Machine-learning estimates, not calculations

{"formula": "polar orthorhombic HfO2", "case": "Cd_Hf substitution paired with Na at a Hf site", "xc": "estimated HSE06", "remark": "shallow levels aren't counted", "transition level above valence band (-2/-3) [eV]": 1.6}
{"formula": "cubic diamond (C)", "case": "Cl_C-H_i pair", "xc": "surrogate HSE06", "remark": "shallow levels aren't counted", "transition level above valence band (+1/0) [eV]": 3.37}
{"formula": "CuAu-I ordered InGaAs2", "case": "Al_In-Cr_i complex, an ordered alloy", "xc": "ML-predicted HSE06", "remark": "shallow levels aren't counted", "+2/+1 level, VBM-referenced [eV]": 0.09}
{"formula": "rutile SnO2", "case": "Nb occupying one Sn site immediately neighbouring O at a site normally held by Sn", "xc": "estimated HSE06", "remark": "shallow levels aren't counted", "0/-1 charge-state transition energy above the VBM [eV]": 2.3}
{"formula": "HfSiO4", "sg": "I41/amd", "case": "F_O-Cl_i pair", "xc": "estimated HSE06", "remark": "shallow levels aren't counted", "transition level above valence band (+1/0) [eV]": 2.97}
{"formula": "tungstenite (WS2)", "sg": "P63/mmc", "case": "interstitial Cu atom in the first coordination shell of one Al atom in place of a host W atom", "xc": "ML-estimated HSE06", "remark": "shallow levels aren't counted", "transition level above valence band (-1/-2) [eV]": 0.49}
{"formula": "bixbyite Y2O3", "case": "Hf at an Y site paired with La replacing an Y atom", "xc": "ML-estimated HSE06", "remark": "shallow levels aren't counted", "(+2/+1) level measured from the valence band maximum [eV]": 0.15}
{"formula": "silicon", "case": "complex of In at a Si site and a Mn_i interstitial", "xc": "estimated HSE06", "remark": "shallow levels aren't counted", "+1/0 ionization level above the VBM [eV]": 0.84}
{"formula": "SiGe, ordered as zinc blende (the real alloy is random)", "case": "O on the Ge sublattice paired with B on the Si sublattice at nearest-neighbour distance", "xc": "estimated HSE06", "remark": "shallow levels aren't counted", "position of the 0/-1 level above the VBM [eV]": 0.84}
{"formula": "zinc-blende InP", "sg": "F-43m", "case": "In monovacancy next to one O atom in an interstitial position", "xc": "ML-estimated HSE06", "remark": "shallow levels aren't counted", "(0/-1) level measured from the valence band maximum [eV]": 0.7}
{"formula": "β-Ga2O3", "case": "Na substituting for Ga paired with a Cr atom at an interstitial site", "xc": "estimated HSE06", "remark": "shallow levels aren't counted", "transition level above valence band (+1/0) [eV]": 2.19}
{"formula": "α-quartz SiO2", "sg": "P3221", "case": "Al on Si's site next to Be on Si's site", "xc": "ML-predicted HSE06", "remark": "shallow levels aren't counted", "transition level above valence band (-2/-3) [eV]": 4.8}
{"formula": "α-Al2O3", "case": "nearest-neighbour configuration of O at an interstitial site and Te at a site normally held by O", "xc": "ML-predicted HSE06", "remark": "shallow levels aren't counted", "ε(0/-2) − E_V [eV]": 4.43}
{"formula": "α-BeO", "case": "Cl_O-Li_i complex", "xc": "estimated HSE06", "remark": "shallow levels aren't counted", "0/-2 ionization level above the VBM [eV]": 8.95}
{"formula": "3C-SiC", "case": "chlorine on the silicon site next to interstitial hydrogen", "xc": "ML-predicted HSE06", "remark": "shallow levels aren't counted", "+2/+1 charge-state transition energy above the VBM [eV]": 1.34}
{"formula": "Hf0.5Zr0.5O2 in hafnia's polar orthorhombic form, with Hf and Zr in alternate (001) planes", "case": "nearest-neighbour configuration of one N atom in place of a host O atom and an extra O atom between lattice sites", "xc": "surrogate HSE06", "remark": "shallow levels aren't counted", "+3/+2 level relative to the VBM [eV]": 1.83}
{"formula": "rhombohedral LaAlO3", "case": "Be_Al-F_O pair", "xc": "estimated HSE06", "remark": "shallow levels aren't counted", "position of the +1/0 level above the VBM [eV]": 0.51}
{"formula": "wurtzite GaN", "case": "nearest-neighbor pair of a scandium atom occupying a gallium site and a calcium atom occupying a gallium site", "xc": "ML-predicted HSE06", "remark": "shallow levels aren't counted", "transition level for +1/0 relative to the VBM [eV]": 0.07}
{"formula": "monoclinic ZrO2", "sg": "P21/c", "case": "Hf on Zr's site next to W on Zr's site", "xc": "ML-HSE06", "remark": "shallow levels aren't counted", "transition level above valence band (+2/+1) [eV]": 2.94}
{"formula": "wurtzite AlN", "case": "Ca on Al's site next to Ta on Al's site", "xc": "estimated HSE06", "remark": "shallow levels aren't counted", "location of ε(+1/0) above the valence band edge [eV]": 4.08}
{"formula": "α-SnO", "sg": "P4/nmm", "case": "aluminum substituting for tin paired with substitutional magnesium on the tin sublattice", "xc": "ML-predicted HSE06", "remark": "shallow levels aren't counted", "energy of the +1/-1 transition above the valence band top [eV]": 0.19}
{"formula": "bulk 2H-WSe2", "case": "nearest-neighbour pair of the Fe_i defect and Ga substituting for W", "xc": "ML-HSE06", "remark": "shallow levels aren't counted", "0/-1 charge-state transition energy above the VBM [eV]": 0.28}
{"formula": "hexagonal La2O3", "case": "Ge replacing a La atom next to N on the O site", "xc": "ML-HSE06", "remark": "shallow levels aren't counted", "(+6/+5) level measured from the valence band maximum [eV]": 1.07}
{"formula": "diamond-cubic Ge", "case": "1NN complex of the Cl_i defect with one P atom in place of a host Ge atom", "xc": "ML-estimated HSE06", "remark": "shallow levels aren't counted", "+1/0 level, VBM-referenced [eV]": 0.38}